Surrogate-model predictions

surrogate HSE06 run on wurtzite AlN in P63mc, Zn_Al substitution paired with an O interstitial finished: binding energy when E_F lies at the conduction band's bottom = -0.91 eV
surrogate HSE06 run on wurtzite ZnO in P63mc, Na_Zn-Se_O pair finished: binding energy (positive if they attract) (between neutral defects) = 1.08 eV
estimated HSE06 run on zinc-blende ZnSe, complex of a Ge_Zn substitution and interstitial H finished: binding energy (Fermi level at mid-gap) = 0.69 eV
ML-predicted HSE06 run on cubic BN, diffusing Pd interstitials [+2] finished: diffusion barrier = 2.25 eV
ML-HSE06 run on zinc-blende InP, Ti_In substitutional defect next to a single S atom replacing P (remark: shallow levels aren't counted) finished: energy of the +2/+1 transition below the conduction band bottom = 0.95 eV
estimated HSE06 run on polar orthorhombic HfO2, Lu on Hf's site next to Y on Hf's site finished: binding energy evaluated at mid-gap = -0.16 eV
ML-HSE06 run on β-Si3N4, Sc substituting for Si next to a vacancy on the Si site finished: binding energy (positive if they attract) (Sc_Si(-1) + v_Si(-4) → Sc_Si–v_Si(-5)) = -1.27 eV
ML-HSE06 run on baddeleyite (ZrO2), Al on Zr's site next to P on Zr's site (remark: shallow levels aren't counted) finished: E_C − ε(0/-2) = 0.88 eV
ML-HSE06 run on zinc-blende CdTe in F-43m, Cd interstitial beside an extra, interstitial Be atom finished: binding energy (positive if they attract) (Fermi level at mid-gap) = -0.84 eV
ML-HSE06 run on α-quartz SiO2, Cu_i-F_i complex finished: binding energy of the pair in charge state +1 = 1.93 eV
surrogate HSE06 run on silicon, B_Si-Ga_Si pair (remark: shallow levels aren't counted) finished: ε(0/-1) referenced to the valence band edge = 0.21 eV
surrogate HSE06 run on crystalline InGaZnO4, with Ga and Zn ordered in rows, N_O-Zr_Zn complex (remark: shallow levels aren't counted) finished: position of the +2/+1 level above the VBM = 0.81 eV
ML-predicted HSE06 run on bixbyite In2O3, Ni on interstitial sites [+3] finished: long-range migration barrier = 1.07 eV
ML-estimated HSE06 run on CuAu-I ordered InGaAs2 in P-4m2, Al substituting for Ga directly beside a vacancy left by a missing Ga atom, an ordered alloy finished: complex binding energy with E_F at mid-gap = 0.05 eV
ML-HSE06 run on bixbyite Y2O3, As on O's site next to C on O's site (remark: shallow levels aren't counted) finished: ε(+8/+7) − E_V = 0.59 eV
surrogate r2SCAN run on GaP in F-43m, Zr migration by the vacancy mechanism, zinc-blende, on Ga's site, paired with a vacancy of Ga, charge -2 finished: migration barrier = 2.16 eV
ML-estimated HSE06 run on SiC in F-43m, interstitial N diffusion, 3C, charge +2 finished: migration energy = 2.47 eV
ML-estimated HSE06 run on Al2O3, diffusing Cr interstitials in charge state +2, corundum finished: migration barrier = 3.71 eV
ML-estimated HSE06 run on wurtzite BeO, vacant Be site beside a Sc_Be substitution (remark: shallow levels aren't counted) finished: transition level above valence band (+2/+1) = 0.33 eV
ML-HSE06 run on SiGe, ordered as zinc blende (the real alloy is random), interstitial Be directly beside Ga substituting for Si finished: stabilization energy of the pair in Ga_Si(-1) + Be_i(+2) → Ga_Si–Be_i(+1) = 0.89 eV
ML-estimated r2SCAN run on zircon, ZrSiO4, interstitially diffusing Br in charge state +3 finished: energy barrier for diffusion (excluding formation) = 1.08 eV
ML-estimated r2SCAN run on zinc-blende ZnS, N_S–V_S pair [+3] finished: migration barrier = 1.75 eV
estimated HSE06 run on hexagonal GeO2, As on Ge's site next to La on Ge's site (remark: shallow levels aren't counted) finished: +3/+2 level relative to the VBM = 0.14 eV
estimated HSE06 run on ceria (CeO2), complex of arsenic in place of one oxygen atom and titanium at a cerium site (remark: shallow levels aren't counted) finished: +1/-1 transition level relative to the CBM (downward) = 1.38 eV